Rough figures, taken from calculations and perturbed at random

hexagonal La2O3, F_O substitutional defect and Al at a site normally held by La side by side by approximate HSE06 => (+1/0) level measured from the valence band maximum 4.64 eV
rutile TiO2, complex of Ga on the Ti site and Mg at a Ti site by approximate HSE06 (remark: sensitive to the host's soft mode; the host may rearrange around Ga_Ti–Mg_Ti(+2); Ga_Ti–Mg_Ti(0) may not be converged) => position of the +2/0 level above the VBM -0.3 eV
monoclinic HfO2 (P21/c), nearest-neighbour configuration of N occupying one O site and a single Ca atom replacing Hf by approximate HSE06 => transition level below conduction band (-2/-3) 3.09 eV
MgO (Fm-3m), Ti_Mg substitutional defect immediately neighbouring the H interstitial by approximate HSE06 => position of the +2/+1 level above the VBM 3.95 eV
α-Al2O3, C on O's site next to Zr on Al's site by approximate HSE06 (remark: C_O–Zr_Al(-3) has rearranged away from the named sites; the host may rearrange around C_O–Zr_Al(-3)) => association energy for C_O(-2) + Zr_Al(-1) → C_O–Zr_Al(-3) 0.09 eV
cubic Sc2O3, Al on the Sc site next to Al in place of one Sc atom by approximate HSE06 => ε(0/-1) − E_V 5.78 eV
AlAs (F-43m), vacancy-assisted Ge on Al sites (with V_Al) carrying total charge -2, zinc-blende by approximate r2SCAN => rate-limiting migration barrier (in all three dimensions) 1.82 eV
GaSb, Ga-site Sc with an adjacent Ga vacancy [-3], zinc-blende by approximate HSE06 => migration enthalpy (in all three dimensions) 2.3 eV
HfSiO4, Fe interstitial in the 0 charge state, zircon-type, unpaired electrons: 2 by approximate r2SCAN => hopping barrier for long-range diffusion (along [0 0 1]) 0.29 eV
wurtzite GaN (P63mc), Cd_Ga-F_i pair by approximate HSE06 (remark: Cd_Ga–F_i can rearrange into a lower defect) => -1/-2 level, VBM-referenced 1.55 eV
bixbyite In2O3 (Ia-3), Sn_In-Sn_In pair by approximate HSE06 => equilibrium binding energy at the host's own trapped hole's level -0.52 eV
4H-SiC, pair made of a vanadium dopant on a silicon site and a fluorine interstitial by approximate hybrid DFT (HSE06) => transition level above valence band (0/-1) 1.9 eV
wurtzite AlN, Y on Al's site next to Y on Al's site by approximate HSE06 => fixed-charge binding energy for Y_Al(0) + Y_Al(0) → Y_Al–Y_Al(0) -0.48 eV
HfZrO4 (Pc), vacancy on the O site next to a V_Zr vacancy, an ordered alloy by approximate HSE06 (remark: the host may rearrange around v_O–v_Zr(+1); the host may rearrange around v_O–v_Zr(0)) => ε(+1/0) − E_V 1.29 eV
Rh (Fm-3m), vacancy-mediated Mg_Rh (V_Rh partner), fcc by approximate r2SCAN => migration barrier (in all three dimensions) 1.43 eV
α-quartz SiO2, first-neighbour pair formed by an interstitial Li atom and the C_Si substitutional defect by approximate HSE06 (remark: C_Si–Li_i can rearrange into a lower defect) => E_C − ε(+1/0) 2.03 eV
germanium, complex of substitutional phosphorus on the germanium sublattice and substitutional phosphorus on the germanium sublattice by approximate HSE06 => binding energy evaluated at mid-gap 0.02 eV
antiferrodistortive SrTiO3, vacant titanium site beside fluorine on the oxygen site by approximate HSE06 (remark: sensitive to the host's soft mode; the perfect host can distort, which the reference lacks; F_O–v_Ti can rearrange into a lower defect; v_Ti can rearrange into a lower defect) => binding energy associated with F_O(+1) + v_Ti(-4) → F_O–v_Ti(-3) 0.45 eV
c-Si, Sn on Si's site next to interstitial O by approximate HSE06 => association energy for Sn_Si(0) + O_i(0) → Sn_Si–O_i(0) -0.53 eV
zinc-blende GaAs, nearest-neighbor pair of a V_Ga vacancy and Te in place of one As atom by approximate HSE06 => transition level above valence band (-1/-2) -0.04 eV
zinc-blende CdTe (F-43m), Cl_Te-Na_Cd complex by approximate HSE06 => binding energy at E_F = the valence band's top 0.74 eV
monoclinic ZrO2, nearest-neighbor pair of substitutional Ti on the Zr sublattice and Ge at a Zr site by approximate HSE06 (remark: the host may rearrange around Ge_Zr–Ti_Zr(+2)) => +2/+1 level relative to the VBM 0.54 eV
β-Ga2O3, C_O-S_O complex by approximate HSE06 => binding energy, neutral complex from neutral partners 1.47 eV
ZnO (P63mc), Ga substituting Zn and migrating via a Zn vacancy in charge state -1, wurtzite by approximate HSE06 => diffusion barrier (within the (0 0 1) plane) 1.9 eV